Estimates for ideal, clean interfaces

When NbAu2(11-20) with a SrNb4O6(001) overlayer is calculated with ML-predicted r²SCAN+rVV10, the ideal work of separation is 1.73 J m⁻².